- (2 1 2) ScAgGa$_2$ surface in P4/mmm, tetragonal: ML-DFT-r2SCAN WF 3.9 eV
- (1 0 0) ZnMo surface in P4/nmm, tetragonal: ML-DFT-r2SCAN WF 3.9 eV